Surrogate-model predictions

Calculations on Bi(0001) [R-3m] on top of Cr(100) [Im-3m] with ML-r2SCAN+rVV10 yield a work of separation of 1.5 J m-2. With ML-r2SCAN+rVV10, we obtain for NbRu(110) [P4/mmm] on top of Co2B(110) [I4/mcm] a work of separation of 5.5 J m-2. Calculations on the In(101)/C49-structured HfSi2(111) interface with ML-r2SCAN+rVV10 (remark: this method has passed no lab check, and failed one on pairs that react) yield a work of separation of 1.4 J m-2. With ML-r2SCAN+rVV10, we obtain for ScPt3(110) [Pm-3m] on top of TiIr3(110) [Pm-3m] a work of separation of 6.2 J m-2. Calculations on the Sc(0001)/Mo-terminated cubic perovskite-structured SrMoO3(001) interface with ML-r2SCAN+rVV10 (remark: this method has passed no lab check, and failed one on pairs that react) yield a work of separation of 3.4 J m-2. With ML-r2SCAN+rVV10, we obtain for Mn5Ge3(10-10) [P6_3/mcm] on top of ThRh3(111) [Pm-3m] a work of separation of 3.3 J m-2. With ML-r2SCAN+rVV10, we obtain for HfRu(110) [Pm-3m] on top of ZrGeO4(112) [I4_1/a] (remark: this method failed a lab check: work of separation) a work of separation of 3.4 J m-2. With ML-r2SCAN+rVV10, we obtain for PtGe2(101) [Pnnm] on top of TiC(100) [Fm-3m] a work of separation of 1.8 J m-2. With ML-r2SCAN+rVV10, we obtain for Pd3Sn(100) [Pm-3m] on top of AlSb(100) [F-43m] (remark: this method failed a lab check: work of separation) a work of separation of 2.8 J m-2. With ML-r2SCAN+rVV10, we obtain for Fm-3m Cu(110) on Pm-3n W(100) a work of separation of 4.5 J m-2. With ML-r2SCAN+rVV10, we obtain for NiF2(101) [P4_2/mnm] on top of TiO2(101) [I4_1/amd] a work of separation of 0.8 J m-2. Calculations on AgYTe2(001) [P-42_1m] on top of SiO2(110) [I-42d] with ML-r2SCAN+rVV10 yield a work of separation of 1.4 J m-2. Calculations on Ir(001) on HfSi2(111) (C49 structure) with ML-r2SCAN+rVV10 (remark: this method has passed no lab check, and failed one on pairs that react) yield a work of separation of 5.3 J m-2. Calculations on NbGa3(101) [I4/mmm] on top of Ti3Ge(110) [I-4] with ML-r2SCAN+rVV10 yield a work of separation of 3.5 J m-2. With ML-r2SCAN+rVV10, we obtain for Na3OCl(100) [Pm-3m] on top of OsAl2(001) [I4/mmm] a work of separation of 2.4 J m-2. With ML-r2SCAN+rVV10, we obtain for P63/mmc Ta4AlC3(0001) on Fm-3m Cu(110) a work of separation of 3.9 J m-2.